# Surrogate-model predictions for possibly hypothetical materials (not simulated directly)

Ba₃Ga₃N₅ (space group P4/nmm); ML-r2SCAN (remark: without LO-TO splitting); highest-frequency Γ mode without LO–TO splitting: 700 cm⁻¹
Zr₃Ir/GaN(101̄0); ML-r2SCAN with HSE06 band edges (remark: this method failed a lab check); electron barrier height: 0.8 eV
non-crystalline N₁₄O₇Si₁₇Zr₆₂ (ρ = 2.955 g/cm³); ML-r2SCAN+rVV10 (remark: a learned potential made the glass); formation energy E_f: -0.8 eV per atom
Nd3In4Sn4Sb9 (space group R3m); ML-r2SCAN; bulk elastic modulus: 46 GPa
Ca2Sb2O7 (space group Imma); ML-r2SCAN+rVV10; ΔH_f: -2.4 eV per atom
Ge₂NSr₆ (space group P2₁/c); ML-r2SCAN; ΔH_f: -0.6 eV per atom
Ca2Y12SnPd15 (space group P4/mmm); ML-r2SCAN; plasma frequency: 4.5 eV
YNiSb(110) (F4̄3m)/AgScO₂(011̄2) (R3̄m) heterojunction; ML-r2SCAN+rVV10 with HSE06 band edges; ΔE_v (YNiSb relative to AgScO₂): 2.5 eV
Zr₃Ga₂/SiGe(100); ML-r2SCAN; interfacial energy γ: -0.1 J/m²
AgAlO₆Ti₂ (space group P3̄m1); ML-r2SCAN; ΔH_f: -2.8 eV per atom
Cu₆MnRh₆Ti₂W (space group R3m); ML-r2SCAN; bulk elastic modulus: 204 GPa
BrCl₄Y (space group C2/c); ML-r2SCAN+rVV10; hole effective mass m_p*: 4 mₑ
PbGe₀.₇₅Zr₀.₂₅O₃/PbTiO₃ heterojunction, pseudomorphic on SrTiO₃(001); an ML model of a dielectric-dependent hybrid+SOC (remark: this method failed a lab check); ΔE_v (PbZr₀.₂₅Ge₀.₇₅O₃ relative to PbTiO₃): -0.4 eV
non-crystalline Ti₀.₃₇Zr₀.₃₂Hf₀.₃₁O₂; ML-r2SCAN+rVV10 (remark: a learned potential made the glass); ρ: 6.2 g/cc
AgS₂Sc (space group R3̄m), N substitutional on S; ML-HSE06 (remark: further charges may be stable); (-/0) defect level above the top of the valence band: 0.0 eV
Fe₂Ni₂Ti₂W (space group Pnma); ML-r2SCAN; ħω_p (r²SCAN): 2.7 eV